Datasheet — BPb3F9
ML-estimated volume per atom ........ 14.5 Å³

The ML-estimated average volume per atom of LiNiAlP2O11 at room temperature is 12.93 Å³.

In KCl0.92Br0.08 (Fm-3m, cubic) the ML-estimated atomic volume Ω is 30.9 Å³ at room temperature.

In contrast, NH4Ga(CN)4 has an ML-estimated mean atomic volume of 13.60 Å³.

BaGd3O possesses an ML-estimated volume per atom V₀ of 27.6 Å³.

C12H10Cl2Si4Zn / ML-estimated atomic volume Ω / 12.76 Å³/atom

% CeCdCu4: ML-estimated average volume per atom = 15.70 Å³

In addition, the ML-estimated mean atomic volume of RbLa0.5Al0.5FeC6N6 (P-31c, trigonal) is 19.26 Å³.

One useful number: RbBaP3O9 (space group P21/c, monoclinic) has an ML-estimated average volume per atom of 15.36 Å³ per atom.